Estimated by a model fitted to DFT

monoclinic HfO2 in P21/c, Nb replacing a Hf atom next to a Co atom at an interstitial site | ML-HSE06 (remark: shallow levels aren't counted) | -1/-2 ionization level above the VBM: 5.27 eV
beta-Ga2O3 in C2/m, V_O-C_i pair | surrogate HSE06 (remark: shallow levels aren't counted) | +2/+1 level relative to the VBM: 2.72 eV
theta-Al2O3, complex of B at an Al site and Li in place of one Al atom | ML-HSE06 | binding energy of the +2 complex: 0.35 eV
Hf0.5Zr0.5O2 in hafnia's polar orthorhombic form, with Hf and Zr in alternate (001) planes, nearest-neighbor pair of a Fe interstitial and an Al atom occupying a Hf site | ML-HSE06 | binding energy (positive if they attract) (Al_Hf(-1) + Fe_i(-1) → Al_Hf–Fe_i(-2)): 0.37 eV
diamond cubic Si, nearest-neighbor pair of selenium substituting for silicon and substitutional palladium on the silicon sublattice | ML-predicted HSE06 (remark: shallow levels aren't counted) | transition level below conduction band (+2/+1): 0.88 eV
SiC, Ru_C bound to a nearest-neighbour C vacancy in charge state +1, 3C | estimated r2SCAN | migration barrier: 5.69 eV
β-Si3N4, Al_Si-Zr_Si pair | ML-HSE06 | binding energy (positive if they attract) (Fermi level at the conduction band's bottom): -0.94 eV
bulk hexagonal BN, complex of boron on the nitrogen site and calcium substituting for boron | estimated HSE06 | pair binding energy at total charge -2: -0.47 eV
wurtzite GaN, nearest-neighbour configuration of P occupying one N site and O at an interstitial site | estimated HSE06 | binding energy (positive if they attract) (Fermi level at the conduction band's bottom): 0.18 eV
bixbyite In2O3 in Ia-3, Te on O's site next to Ti on In's site | ML-HSE06 | binding energy (positive if they attract) (between neutral defects): 0.38 eV
alpha-quartz SiO2 in P3221, nearest-neighbor pair of boron substituting for silicon and substitutional silver on the silicon sublattice | surrogate HSE06 | binding energy (positive if they attract) (Ag_Si(-2) + B_Si(-1) → Ag_Si–B_Si(-3)): -0.58 eV
wurtzite BeO, chlorine replacing an oxygen atom paired with substitutional germanium on the beryllium sublattice | surrogate HSE06 (remark: shallow levels aren't counted) | +3/+1 level relative to the VBM: 4.11 eV
BAs in F-43m, Ta interstitial [-1], zinc-blende | ML-r2SCAN | migration enthalpy: 2.54 eV
zinc-blende GaAs, Li on Ga's site next to a vacancy of As | ML-predicted HSE06 | neutral-state association energy: 2.21 eV
diamond, Fe atom at an interstitial site paired with a Fe interstitial | surrogate HSE06 (remark: shallow levels aren't counted) | 0/-1 level relative to the VBM: 4.73 eV
zinc-blende SiGe, vanadium dopant on a germanium site neighboring the silicon vacancy, an ordered alloy | ML-predicted HSE06 hybrid DFT (remark: shallow levels aren't counted) | acceptor ionization energy (0/−1): 0.44 eV